Estimated by a model fitted to DFT

Calculations on vanadium at an interstitial site paired with a Cl atom occupying an O lattice site in α-Al2O3 (R-3c) with surrogate HSE (remark: shallow levels aren't counted) yield a transition level above valence band (+1/0) of 6.61 eV. With estimated HSE06, we obtain for P on In's site next to Sb on In's site in c-In2O3 a neutral complex dissociation energy of 0.63 eV. Calculations on one Br atom in place of a host O atom and interstitial C on neighbouring sites in α-quartz GeO2 (P3121) with ML-estimated HSE06 yield an energy released by the reaction Br_O(+1) + C_i(+2) → Br_O–C_i(+3) of -1.25 eV. Calculations on the Li_W-V_W pair in bulk 2H-WSe2 with ML-predicted HSE06 yield a binding energy (Fermi level at mid-gap) of 1.94 eV. Calculations on Ge on Ga's site next to W on Ga's site in wurtzite GaN with surrogate HSE06 (remark: shallow levels aren't counted) yield a transition level above valence band (+1/0) of 3.18 eV. Calculations on the interstitial Te atom with charge 0 in HfZrO4 (Pc) (ordered ferroelectric) with estimated r2SCAN yield a migration barrier of 0.94 eV. With ML-predicted HSE06, we obtain for one As atom in place of a host Y atom and Sr occupying one Y site on neighbouring sites in bixbyite Y2O3 (remark: shallow levels aren't counted) a +2/+1 level, VBM-referenced of 0.45 eV. With surrogate HSE06, we obtain for a missing Ca atom beside substitutional Y on the Ca sublattice in fluorite CaF2 a binding energy (positive if they attract) (between neutral defects) of 7.83 eV. With ML-HSE06, we obtain for K at a Hf site next to a Li_i interstitial in m-HfO2 a fixed-charge binding energy for K_Hf(-3) + Li_i(+1) → K_Hf–Li_i(-2) of 1.07 eV. With ML-predicted r2SCAN, we obtain for Ta migration by the interstitial mechanism in GaSb (F-43m) (zinc-blende, charge +2) an activation energy for migration of 1.61 eV. Calculations on substitutional Ge on the C site and the V_C defect on neighbouring sites in C (Fd-3m) with ML-HSE06 (remark: shallow levels aren't counted) yield a position of the 0/-1 level above the VBM of 1.85 eV. Calculations on F on the Te site next to I at a Te site in sphalerite-type CdTe with ML-predicted HSE06 yield an equilibrium binding energy at the valence band's top of -0.02 eV. Calculations on Au on C's site next to interstitial Li in 3C-SiC with ML-HSE06 yield a binding energy of the complex formed via Au_C(0) + Li_i(+1) → Au_C–Li_i(+1) of 0.75 eV. Calculations on Cu substituting Sn and migrating via a Sn vacancy carrying total charge -6 in rutile SnO2 with estimated HSE06 yield an activation energy for migration of 1.92 eV. With ML-predicted r2SCAN, we obtain for Mo in interstitial configuration in the +3 charge state in ZnSe (zinc-blende) a hopping barrier for long-range diffusion of 1.38 eV. With ML-predicted r2SCAN, we obtain for Co migration by the interstitial mechanism in ZnS (F-43m) (zinc-blende, charge 0) a migration energy of 0.45 eV. With ML-predicted r2SCAN, we obtain for Ar_i, q = 0 in ZnO (P63mc) (wurtzite) a diffusion barrier of 0.72 eV. With surrogate HSE06, we obtain for one Cu atom in place of a host Si atom and substitutional W on the Hf site on neighbouring sites in hafnon (HfSiO4) an energy released by the reaction Cu_Si(-2) + W_Hf(+2) → Cu_Si–W_Hf(0) of 2 eV. Calculations on antimony migration by the interstitial mechanism in Si3N4 (P63/m) (β-phase, charge +3) with ML-r2SCAN yield an energy barrier for diffusion (excluding formation) of 0.33 eV. With estimated HSE06, we obtain for interstitial Fe next to interstitial Na in beta-Ga2O3 (C2/m) an energy lowering upon pairing, Fe_i(+2) + Na_i(+1) → Fe_i–Na_i(+3) of -0.57 eV. With ML-HSE06, we obtain for the Ge_B-Si_B pair in bulk hexagonal BN a pair binding energy (Ge_B(0) + Si_B(+1) → Ge_B–Si_B(+1)) of 0.26 eV. Calculations on the first-neighbour pair formed by Ni at an interstitial site and substitutional Si on the Ga site in zinc-blende GaP with ML-predicted HSE06 yield a binding energy when E_F lies at the valence band's top of -0.5 eV. Calculations on the As_O-O_N pair in Si2N2O (Cmc21) with ML-HSE06 yield an association energy for As_O(0) + O_N(+1) → As_O–O_N(+1) of 0.47 eV. Calculations on a nearest-neighbor pair of Na at a Si site and substitutional F on the O sublattice in α-quartz SiO2 with ML-estimated HSE06 yield a charge-neutral pair binding energy of 7.05 eV. Calculations on interstitial Mo in charge state +3 in SrTiO3 (tetragonal) with estimated r2SCAN yield a migration energy of 2.15 eV. With ML-HSE06, we obtain for a complex of the Hf_Al substitutional defect and one Br atom in place of a host N atom at nearest-neighbour separation in wurtzite AlN (P63mc) (remark: shallow levels aren't counted) a +1/0 charge-state transition energy above the VBM of 4.65 eV. With ML-estimated HSE06, we obtain for the Al_Sc-Zn_Sc pair in cubic Sc2O3 (remark: shallow levels aren't counted) a ε(+1/0) measured down from the conduction band edge of 4.78 eV. Calculations on the Mg interstitial carrying total charge 0 in Si (Fd-3m) (diamond-cubic) with ML-r2SCAN yield an energy barrier for diffusion (excluding formation) of 1.29 eV. Calculations on As on B's site next to Cl on As's site in cubic BAs (F-43m) with ML-predicted HSE06 yield a binding energy for all-neutral constituents of 1.68 eV. With ML-predicted HSE06, we obtain for Sn on Ge's site next to Zn on Ge's site in diamond-cubic Ge (Fd-3m) an equilibrium binding energy at mid-gap of -0.08 eV. With ML-HSE06, we obtain for Pt interstitial, q = +2 in rock-salt MgO a long-range migration barrier of 1.29 eV. Calculations on the nearest-neighbour configuration of Si at a site normally held by Zr and a single B atom replacing Zr in monoclinic ZrO2 (P21/c) with ML-estimated HSE06 (remark: shallow levels aren't counted) yield a transition level above valence band (-1/-3) of 4.94 eV.